Estimates from a network trained on simulations for possibly hypothetical materials:

| Formula | Symmetry | Theory | Result |
|---|---|---|---|
| Ir2AgSn4 | R-3m | ML-DFT (r2SCAN) | permittivity at 633 nm (ε1) -1.2 |
| GeZrO3 | P4mm | ML-r2SCAN + spin-orbit coupling | valence spin splitting coefficient α 0.1093 eV Å |